Machine-learning estimates:

[ML-r²SCAN+rVV10] BaZnMgSbAs (Cmc2₁, #36) (remark: without LO-TO splitting): highest zone-center phonon frequency = 275 cm⁻¹
[ML-PBEsol+U] ZnGa₂O₄ (Fd3̄m, #227) (remark: without LO-TO splitting): highest zone-center phonon frequency = 683 cm⁻¹